# Machine-learning estimates for known or invented materials

Within ML-r2SCAN+rVV10, Na1 Sb1 Se2(210) [Fd$\bar{3}$m] is found to have a γ$_{surf}$ of 0.4 J m-2.

Within ML-DFT-r2SCAN, Br1 Mg2 O4 V1 [Pbcm] is found to have an estimated band gap E$_{g}$ of 3.1 eV.

TaB in contact with Ga$_{2}$AsSb(001) was studied in ML-r2SCAN with HSE06 band edges (remark: this method failed a lab check), where its φ$_{Bn}$ equals 0.2 eV.

In4ZnV3 [P4/mmm] was studied in ML-DFT-r2SCAN, where its ω$_{p}$ equals 2.5 eV.

Within ML-DFT-r2SCAN, Hf2 Ti1 Zn1 [P4/mmm] is found to have an ω$_{p}$ of 2.9 eV.

Within ML-DFT-r2SCAN, Ga4 Mg9 O19 Ti2 [R3m] is found to have an electron band mass of 3 m₀.

Lu–Al–Zn–O glass (21.3 at.% Lu, 14.8 at.% Al, 4.9 at.% Zn and 59 at.% O) was studied in ML-DFT-r2SCAN (remark: a learned potential made the glass), where its ε(0) equals 13.

Al3Sc(111) on C-ended MoC(0001) (tungsten carbide structure) was studied in ML-r2SCAN+rVV10 (remark: this method failed a lab check), where its reversible work per unit area to separate the interface into two free surfaces equals 5.4 J m-2.